crystal, space group, system, method, surface energy [J/m²]
Hf-Ca compound HfCa, "P-6m2, No. 187", (11-21) face, ML-r²SCAN, 0.90
Sc3BC3, "P4/mmm, No. 123", (001) face, ML-r²SCAN, 1.52